amorphous Si20Ge25Ga8S47 by an ML model of a learned potential → density 2.8 g/cm³
In0.5625Al0.4375P/InAs0.4375P0.5625 on Ga0.875Al0.125As(001) by ML-HSE06 with spin–orbit coupling (remark: this method failed a lab check) → electron barrier from the first layer into the second -0.6 eV
amorphous Si75Ti10P9Mg6 oxide by ML-r²SCAN+rVV10 (remark: a learned potential made the glass) → Young's modulus 64 GPa
beryllium telluride (space group P63mc, No. 186), point defect As_Te by ML-r²SCAN with HSE06 band edges (remark: further charges may be stable) → transition level above valence band (0/-1) 0.2 eV